Q: What does ML-r2SCAN+rVV10 give for LiCaRhCl6 (P-31c)?
A: The E_form is -1.8 eV atom⁻¹.

Task: estimate the ML-r2SCAN result for Hf4Co4As3P3Rh4 (P-62m).
Answer: E_form -0.9 eV atom⁻¹

Task: estimate the ML-r2SCAN result for La4CoIn (P-1).
Answer: E_form -0.2 eV atom⁻¹

Task: estimate the ML-r2SCAN result for Ti4C2RuTe (I-4m2).
Answer: E_form -0.7 eV atom⁻¹